Neural-network predictions for possibly hypothetical materials (not first-principles results):

| Compound | Space group | Method | Result |
|---|---|---|---|
| AlMgCl5 | P4_2/mbc | ML-DFT-r2SCAN | minimum lattice thermal conductivity 0.508 W m⁻¹ K⁻¹ |
| Ru3Bi3Cd2MgSe12 | R3m | ML-r2SCAN+rVV10 | θ_Debye 200 K |
| MoZrCa | P4/nmm | ML-DFT-r2SCAN | reflectivity at 650 nm 54.4 % |
| Ba2CrO4 | Pna21 | ML-r2SCAN+U shifted to the HSE06 gap | n at 589 nm 1.99 |